{"formula": "Zn3Ga2Sb2S2", "sg": "P63/mmc", "case": "neutral S vacancy, S-rich", "xc": "ML-r2SCAN", "E_form [eV]": 3.59}
{"formula": "PdAu9In2", "sg": "P4/mmm", "case": "neutral V_{Au} defect, Au-rich conditions", "xc": "ML-r2SCAN", "E_form [eV]": 0.24}